## Sc(0001) in contact with Sn-terminated 211 MAX-structured Zr2SnC(0001)
ML-r2SCAN+rVV10 results
remark: this method failed a lab check
work of separation: 3.1 J/m²

## Zn(0001) in contact with molybdenum disilicide-structured MoSi2(101)
ML-r2SCAN+rVV10 results
remark: this method failed a lab check
work of separation: 1.8 J/m²

## CuZn(110) on KMgF3(110) (cubic perovskite structure)
ML-r2SCAN+rVV10 results
remark: this method failed a lab check
work of separation: 0.5 J/m²

## Pb(111) on Nb2C(01−12) (anti-CdI2 structure)
ML-r2SCAN+rVV10 results
remark: this method failed a lab check
work of separation: 2.3 J/m²

## W(110) in contact with rock salt-structured KCl(110)
ML-r2SCAN+rVV10 results
remark: this method failed a lab check
work of separation: 0.5 J/m²

## Pt(111) in contact with aluminium diboride-structured ScB2(10−11)
ML-r2SCAN+rVV10 results
remark: this method failed a lab check
work of separation: 4.4 J/m²

## Ni(111) in contact with zabuyelite-structured Li2CO3(001)
ML-r2SCAN+rVV10 results
remark: this method failed a lab check
work of separation: 0.5 J/m²

## Co(0001) in contact with Ti-terminated 211 MAX-structured Ti2AlC(0001)
ML-r2SCAN+rVV10 results
remark: this method failed a lab check
work of separation: 5.1 J/m²

## CuAu(101) in contact with scheelite-structured PbWO4(001)
ML-r2SCAN+rVV10 results
remark: this method failed a lab check
work of separation: 0.6 J/m²

## Tl(0001) in contact with Mo-terminated CuAl2-structured Mo2B(001)
ML-r2SCAN+rVV10 results
remark: this method failed a lab check
work of separation: 2.3 J/m²

## Sr(111) in contact with C-terminated antiperovskite-structured Ti3AlC(001)
ML-r2SCAN+rVV10 results
remark: this method failed a lab check
work of separation: 1.6 J/m²

## Cu3Au(111) in contact with fluorite-structured CaF2(111)
ML-r2SCAN+rVV10 results
remark: this method failed a lab check
work of separation: 0.4 J/m²